Estimated by a model fitted to DFT

HfZrO4 (Pc), V_Hf-Be_i pair, an ordered alloy by ML-HSE06 (remark: shallow levels aren't counted) -> -2/-4 level below the conduction band minimum 0.04 eV
bixbyite In2O3, 1NN complex of Mo occupying one In site with Ag on the In sublattice by ML-predicted HSE06 (remark: shallow levels aren't counted) -> transition level below conduction band (+2/+1) 2.14 eV
zinc-blende GaP, As occupying one Ga site and a single P vacancy side by side by ML-predicted HSE06 (remark: shallow levels aren't counted) -> transition level below conduction band (-1/-2) 0.17 eV
wurtzite GaN (P63mc), interstitial Be next to interstitial Ga by estimated HSE06 (remark: shallow levels aren't counted) -> transition level below conduction band (+5/+3) 1.93 eV
HfO2 (Pca21), first-neighbour pair formed by a single Li interstitial and O on the Hf sublattice by ML-HSE06 (remark: shallow levels aren't counted) -> transition level below conduction band (-3/-4) 0.97 eV
zinc-blende CdTe, complex of Y substituting for Cd and a single Mn interstitial at nearest-neighbour separation by surrogate HSE06 (remark: shallow levels aren't counted) -> distance of the +2/+1 level below the conduction band 0.54 eV
rutile SnO2 (P42/mnm), nearest-neighbour configuration of the Y-on-Sn substitution and the Cl-on-O substitution by ML-HSE06 (remark: shallow levels aren't counted) -> ε(+3/+1) measured down from the conduction band edge 2.56 eV
zircon, ZrSiO4, single Zr vacancy and the Zr vacancy side by side by surrogate HSE06 (remark: shallow levels aren't counted) -> energy of the 0/-2 transition below the conduction band bottom 4.77 eV
α-quartz SiO2, As on O's site next to C on Si's site by estimated HSE06 (remark: shallow levels aren't counted) -> depth of the +1/0 level below the CBM 4.41 eV
wurtzite BeO, Hf at a site normally held by Be next to Nb at a site normally held by Be by ML-predicted HSE06 (remark: shallow levels aren't counted) -> +3/+2 level below the conduction band minimum 4.64 eV
zinc-blende GaAs (F-43m), pair made of a vanadium interstitial and Cl at the As position by surrogate HSE06 (remark: shallow levels aren't counted) -> (1+/0) defect level below the bottom of the conduction band 0.28 eV